Estimated by a model fitted to DFT

According to surrogate r²SCAN+rVV10, R-3c Ni3C(10-14) on P42/mnm MgSb2O6(001) (remark: this method failed a lab check: work of separation) has a work of interfacial separation of 2.94 J m-2.

At the surrogate r²SCAN+rVV10 level, the Sr(001)/NbC(110) interface (remark: this method has passed no lab check, and failed one on pairs that react) shows a work of separation (WoS) of 2.42 J m-2.

At the surrogate r²SCAN+rVV10 level, NaBiO3(0001) deposited on Si2N2O(100) shows a work of interfacial separation of 0.53 J m-2.

According to surrogate r²SCAN+rVV10, PdGe(011) deposited on Gd2BiO2(001) has a work of interfacial separation of 2.25 J m-2.

At the surrogate r²SCAN+rVV10 level, I4/mcm Zr2Si(101) on P2/c LuTaO4(010) (remark: this method failed a lab check: work of separation) shows a work of interfacial separation of 1.32 J m-2.

At the surrogate r²SCAN+rVV10 level, SrTl(110) deposited on Ba3SnO(110) shows a work of interfacial separation of 0.75 J m-2.

According to surrogate r²SCAN+rVV10, SrCaGe(001) deposited on Tm2O2S(0001) has a work of interfacial separation of 1.08 J m-2.

According to surrogate r²SCAN+rVV10, NaScO2(10-14) deposited on YPtSb(100) has a work of interfacial separation of 0.68 J m-2.

According to surrogate r²SCAN+rVV10, Zr9S2(001) deposited on HfSiS(001) has a work of interfacial separation of 2.07 J m-2.

According to surrogate r²SCAN+rVV10, Fm-3m Fe3Si(100) on Cmcm TiSi2(021) has a work of interfacial separation of 4.06 J m-2.

According to surrogate r²SCAN+rVV10, Ni3Si(110) deposited on Bi12SiO20(110) (remark: this method failed a lab check: work of separation) has a work of interfacial separation of 1.88 J m-2.

According to surrogate r²SCAN+rVV10, NbC(100) deposited on LiO(10-12) (remark: this method failed a lab check: work of separation) has a work of interfacial separation of 3.73 J m-2.

According to surrogate r²SCAN+rVV10, CaCO3(0001) deposited on Ca3VN3(010) has a work of interfacial separation of 0.73 J m-2.

At the surrogate r²SCAN+rVV10 level, P6422 TaSi2(10-10) on Fd-3m YIr2(111) shows a work of interfacial separation of 4.56 J m-2.

According to surrogate r²SCAN+rVV10, Ti(0001) deposited on RbCaF3(100) (remark: this method failed a lab check: work of separation) has a work of interfacial separation of 0.95 J m-2.

At the surrogate r²SCAN+rVV10 level, R-3m HgIn(01-12) on P3121 GaPO4(10-10) (remark: this method failed a lab check: work of separation) shows a work of interfacial separation of 0.74 J m-2.

At the surrogate r²SCAN+rVV10 level, MnPt(001) deposited on BaO2(001) (remark: this method failed a lab check: work of separation) shows a work of interfacial separation of 3.12 J m-2.

At the surrogate r²SCAN+rVV10 level, Pb(100) deposited on NbRu(101) shows a work of interfacial separation of 2.29 J m-2.

At the surrogate r²SCAN+rVV10 level, Ag(111) deposited on SrZnO2(001) (remark: this method failed a lab check: work of separation) shows a work of interfacial separation of 1.13 J m-2.

At the surrogate r²SCAN+rVV10 level, Sr(10-10) deposited on Nb(100) shows a work of interfacial separation of 1.57 J m-2.

At the surrogate r²SCAN+rVV10 level, Pm-3n Nb3Te(100) on R-3m HgIn(01-12) shows a work of interfacial separation of 2.35 J m-2.

At the surrogate r²SCAN+rVV10 level, the Cd(0001)/LaAlO3(10−10) interface (remark: this method failed a lab check: a work of adhesion's change between two substrates) shows a work of separation (WoS) of 0.51 J m-2.

According to surrogate r²SCAN+rVV10, Cu(111) deposited on KYS2(10-14) (remark: this method failed a lab check: work of separation) has a work of interfacial separation of 0.84 J m-2.

At the surrogate r²SCAN+rVV10 level, Sc3InN(110) deposited on Al4C3(0001) (remark: this method failed a lab check: work of separation) shows a work of interfacial separation of 1.43 J m-2.